# Estimates from a network trained on simulations for materials that may not exist (not simulated directly)

Within ML-r²SCAN+rVV10 with HSE06 band edges, a tin(100) contact to single-layer WSi2N4 (remark: this method failed a lab check) is found to have an electron injection barrier of 1.08 eV.
Within ML-r²SCAN+rVV10, the (100) surface of BaCdPd (space group P21/m) is found to have a WF of 2.48 eV.